Machine-learning estimates (not calculations)

Calculations on Bi2TeSe5 in I4/mmm with ML-r2SCAN+rVV10 yield an E_form of -0.09 eV per atom.
Calculations on C6H12Cl2MnN4O2 in P21/c, monoclinic with ML-r2SCAN+rVV10 yield an E_form of -0.45 eV per atom.
Calculations on SiAg3HgAsSe6 in I-4, tetragonal with ML-DFT-HSE06 yield an E_form of -0.24 eV per atom.
With ML-DFT-r2SCAN, we obtain for Ca3MgTi3Se8 in R-3m, rhombohedral an E_form of -1.69 eV per atom.
With ML-DFT-r2SCAN, we obtain for CrIn2Ir3 in P4/mmm an E_form of -0.17 eV per atom.
With ML-r2SCAN+rVV10, we obtain for C10F7Sn3 in P-1, triclinic an E_form of -0.82 eV per atom.
Calculations on YSiTe3 in P-31m with ML-HSE06+D3 yield an E_form of -0.89 eV per atom.
Calculations on PtP2O7 in P21, monoclinic with ML-DFT-r2SCAN yield an E_form of -1.74 eV per atom.
With ML-DFT-r2SCAN, we obtain for Y2Zr3Ta2C6 in R-3m an E_form of -0.78 eV per atom.
With ML-DFT-r2SCAN, we obtain for Ti3V2ZnTcMo in P-4m2 an E_form of -0.20 eV per atom.
With ML-DFT-r2SCAN, we obtain for Sc6Pd3Rh3N4 in I4/mmm an E_form of -1.33 eV per atom.
With ML-DFT-PBEsol, we obtain for Ba5Ru3O12 in Pm-3m, cubic an E_form of -2.05 eV per atom.
Calculations on LiZrIn6 in P4/mmm, tetragonal with ML-DFT-r2SCAN yield an E_form of -0.23 eV per atom.
Calculations on Sc2PuBr4 in F-43m, cubic with ML-r2SCAN+rVV10 yield an E_form of -1.50 eV per atom.
With ML-DFT-r2SCAN, we obtain for HfAuZn2 in Cmcm, orthorhombic an E_form of -0.35 eV per atom.
Calculations on Li5Te3 in Amm2, orthorhombic with ML-r2SCAN+rVV10 yield an E_form of -1.03 eV per atom.
Calculations on La3HfTi4C4N4 in Cmmm, orthorhombic with ML-DFT-PBEsol yield an E_form of -1.17 eV per atom.
With ML-rev-vdW-DF2, we obtain for Zr10C7Cl6 in Fm-3m, cubic an E_form of -1.33 eV per atom.
With ML-DFT-r2SCAN, we obtain for BaCa5Ag7SnPd6 in Cmmm, orthorhombic an E_form of -0.49 eV per atom.
With ML-DFT-r2SCAN, we obtain for Sc6Mg5Ga in Cmmm, orthorhombic an E_form of -0.15 eV per atom.
With ML-r2SCAN+rVV10, we obtain for Nd3YS in Pm-3m, cubic an E_form of -0.83 eV per atom.
With ML-r2SCANh, we obtain for In2Cu2Ni4Bi2Te5 in P2/c, monoclinic an E_form of -0.22 eV per atom.
Calculations on Mo3S3H in R-3, rhombohedral with ML-r2SCAN+rVV10 yield an E_form of -0.62 eV per atom.
With ML-DFT-r2SCAN, we obtain for Ba3RhSe5 in C2/m, monoclinic an E_form of -1.64 eV per atom.